Surrogate-model predictions

At the estimated HSE06 level, Zn on Si's site next to interstitial Fe in Si2N2O (Cmc21) (remark: shallow levels aren't counted) shows a transition level above valence band (-1/-2) of 5.27 eV.
According to surrogate HSE06, the nearest-neighbour pair of the C-on-P substitution and interstitial Cu in zinc-blende InP has a pair binding energy for a Fermi level at the conduction band's bottom of 0.58 eV.
At the estimated HSE06 level, the Cu_Zn-La_Zn pair in wurtzite ZnO (remark: shallow levels aren't counted) shows a transition level above valence band (+1/0) of 2.23 eV.
According to ML-estimated HSE06, P substituting for O next to W at a Zn site in InGaZnO4 (P2/m) (an ordered alloy) has a binding energy (positive if they attract) (P_O(+4) + W_Zn(+4) → P_O–W_Zn(+8)) of -3.06 eV.